crystal & space group & case & functional & remark & result \\
\hline
monoclinic Mg7Ge5B14Pt24 & Pm & - & ML-PBEsol & - & electrical resistivity at 300 K 43.6 micro-ohm cm \\
MgGeAs2 & I-42d & Mg on Ge's site, in the growth that favours it most & ML-r2SCAN with HSE06 band edges & further charges may be stable & formation energy with the Fermi level at midgap 1.28 eV \\
PtS2(0001)/Ag2MoO4(111) heterostructure & - & - & ML-r2SCAN+rVV10 with HSE06 band edges & - & VBM of PtS2 relative to Ag2MoO4 0.06 eV \\
hexagonal YInCO & P6_3mc & C on the O site, in the growth that favours it most & ML-r2SCAN with HSE06 band edges & further charges may be stable & formation energy with the Fermi level at midgap 3.72 eV \\
triclinic Zn3SnS2F6 & P1 & - & ML-r2SCAN & - & hole effective mass 2.96 m_0 \\
Ba2Sc2(B2O5)(BO3)2 & C2/c & interstitial H, in the growth that favours it most & ML-r2SCAN with HSE06 band edges & further charges may be stable & formation energy with the Fermi level at midgap 1.11 eV \\
amorphous GaTbO3 on 4H-SiC & - & - & ML-r2SCAN with hybrid band edges & a learned potential made the glass; this method failed a lab check; 4f levels left out & conduction band discontinuity (GaTbO3 relative to 4H-SiC) -0.27 eV \\
rhombohedral RbFeCl2F & R3m & - & ML-HSE06 & - & estimated band-gap energy 3.89 eV \\